These calculated values have been blurred a little, so none is exact.

Evaluating the energy for Ga-site substitution in the In<sub>0.25</sub>Ga<sub>0.75</sub>As interior with respect to the main interfacial site for the Sc-on-Ga or Sc-on-In substitutional defect at the interface of In<sub>0.25</sub>Ga<sub>0.75</sub>As on (001) GaAs (1.56×10¹⁴ per cm²) with approximate HSE06 gives -0.04 eV.
Approximate r2SCAN puts the energy at the Ga site in the second atomic layer of Al<sub>0.25</sub>Ga<sub>0.75</sub>As relative to the main interface site for the Sc-on-Al or Sc-on-Ga substitutional defect at the interface of Al<sub>0.25</sub>Ga<sub>0.75</sub>As on (001) GaAs (1.56×10¹⁴ per cm²) at 0.0 eV.
Result for Si replacing Ga at the interface between InAs and the GaSb(001) substrate (1.33×10¹⁴ per cm²), approximate HSE06 level, energy at the Ga site in the second atomic layer of GaSb relative to the main interface site: 0.05 eV.
The entry for substitutional Se on the Ge site at the GaAs/Ge(110) interface (1.46×10¹⁴ per cm²) records the approximate r2SCAN relative energy when substituting for Ge in the bulk-like region of Ge (main interface site = 0) as about 0.33 eV.
Checked the approximate r2SCAN energy for Si-site substitution in the sixth atomic plane of Si with respect to the main interfacial site for Mg_Ge or Mg_Si at the Ge/Si(001) interface (1.69×10¹⁴ per cm²) and got 0.95 eV.
